Values estimated by a neural network for real and hypothetical materials:

CoC4OBH7Cl (C2/m) / ML-r2SCAN and r2SCAN+rVV10 / static dielectric constant: 3.70
Ra3SrMg6Ni2P8O32 (Pba2) / ML-r2SCAN+U and HSE06 / static dielectric constant: 8.3
gold aluminum sulfide AuAlS2 (I-42d) / ML-DFT-r2SCAN / static dielectric constant: 11.1
AlCo3Te2O12 (P-1) / ML-r2SCAN+U and HSE06 / static dielectric constant: 13.2